Output of a DFT surrogate for known or invented materials

compound & symmetry & system & functional & γ$_{surf}$ [J m⁻²] \\
\hline
intermetallic ScIr$_{2}$ & P6$_{3}$/mmc, no. 194 & (0001)-oriented surface & ML-r²SCAN+rVV10 & 2.65 \\
intermetallic La$_{3}$Y$_{5}$Pd$_{4}$ & P4/mmm, no. 123 & (110)-oriented surface & ML-r²SCAN+D4 & 1.02 \\
potassium dysprosium tungsten oxide (KDyW$_{2}$O$_{8}$) & I$\bar{4}$, no. 82 & (114)-oriented surface & ML-DFT-r2SCAN & 0.68 \\
intermetallic AuBe$_{3}$ & Pmmn, no. 59 & (100)-oriented surface & ML-DFT-r2SCAN & 1.62 \\
intermetallic Nb$_{4}$WMo$_{2}$Al & Pmmm, no. 47 & (010)-oriented surface & ML-DFT-r2SCAN & 2.60 \\
Ba2CaZn2In3Au & P4mm & (001) surface & ML-DFT-r2SCAN & 0.47 \\
intermetallic U$_{2}$GaSn$_{3}$ & R$\bar{3}$m, no. 166 & (10$\bar{1}$1)-oriented surface & ML-DFT-r2SCAN & 0.89 \\
Ti$_{2}$PoO$_{6}$ & Pbcn, no. 60 & (110)-oriented surface & ML-r²SCAN+rVV10 & 1.04 \\
chalcopyrite MgSnSb$_{2}$ & - & (105)-oriented surface & ML-DFT-r2SCAN & 0.53 \\
niobium sulfide (Nb$_{2}$S) & C2/m, no. 12 & (001)-oriented surface & ML-r²SCAN+rVV10 & 1.16 \\
Y2IrB3 & P6/mmm & (30-31) surface & ML-DFT-r2SCAN & 1.65 \\
sodium uranium oxide (Na$_{3}$U$_{4}$O$_{12}$) & Im$\bar{3}$, no. 204 & (310)-oriented surface & ML-DFT-r2SCAN & 0.96 \\
stannic oxide & I4/m, no. 87 & (103)-oriented surface & ML-DFT-r2SCAN & 0.98 \\
InY14Ga3S12 & Pnma & (001) surface & ML-DFT-r2SCAN & 0.68 \\
hafnium tin carbide (HfSn$_{3}$C) & Pm$\bar{3}$m, no. 221 & (111)-oriented surface & ML-DFT-r2SCAN & 0.28 \\
Hg2SbP7 & P1 & (100) surface & ML-r²SCAN+rVV10 & 0.50 \\
praseodymium magnesium germanide (Pr$_{4}$Mg$_{7}$Ge$_{6}$) & C2/m, no. 12 & (001)-oriented surface & ML-DFT-r2SCAN & 0.90 \\
C$_{2}$H$_{8}$Cl$_{2}$N$_{4}$NiS$_{2}$ & C2/c, no. 15 & (20$\bar{1}$)-oriented surface & ML-r²SCAN+rVV10 & 0.20 \\
Li$_{2}$ZnPtTi$_{2}$O$_{8}$ & C2, no. 5 & (150)-oriented surface & ML-DFT-r2SCAN & 1.21 \\
lanthanum copper aluminum sulfide (LaCu$_{2}$AlS$_{4}$) & I222, no. 23 & (010)-oriented surface & ML-r²SCAN+rVV10 & 0.50 \\
NiRh$_{2}$B$_{2}$C & I4/mmm, no. 139 & (112)-oriented surface & ML-DFT-r2SCAN & 1.65 \\
zinc beryllium selenide (ZnBeSe$_{2}$) & Pmn2$_{1}$, no. 31 & (311)-oriented surface & ML-r²SCAN+rVV10 & 0.57 \\
intermetallic LaAuRu & Imma, no. 74 & (001)-oriented surface & ML-DFT-r2SCAN & 1.18 \\
Rh2AlAs2 & P-3m1 & (0001) surface & ML-DFT-r2SCAN & 0.46 \\
thallium lutetium selenide (TlLuSe$_{2}$) & R$\bar{3}$m, no. 166 & (10$\bar{1}$4)-oriented surface & ML-r²SCAN+rVV10 & 0.49 \\
Ra$_{3}$CaSb$_{2}$O$_{9}$ & P$\bar{1}$, no. 2 & (001)-oriented surface & ML-DFT-r2SCAN & 0.98 \\
ZrGa & Cmcm & (131) surface & ML-DFT-r2SCAN & 1.87 \\
Sr3PbS4 & Pm-3m & (310) surface & ML-r²SCAN+rVV10 & 0.69 \\
praseodymium aluminum germanide (Pr$_{2}$Al$_{2}$Ge) & Immm, no. 71 & (010)-oriented surface & ML-DFT-r2SCAN & 1.00 \\
intermetallic Zr$_{4}$AgGa & I422, no. 97 & (111)-oriented surface & ML-DFT-r2SCAN & 1.74 \\
chromium vanadium oxide (Cr$_{3}$VO$_{6}$) & R$\bar{3}$, no. 148 & (11$\bar{2}$6)-oriented surface & ML-r²SCAN+U & 1.77 \\
intermetallic La$_{9}$Bi$_{3}$Zn$_{2}$ & P$\bar{3}$m1, no. 164 & (10$\bar{1}$0)-oriented surface & ML-DFT-r2SCAN & 0.72 \\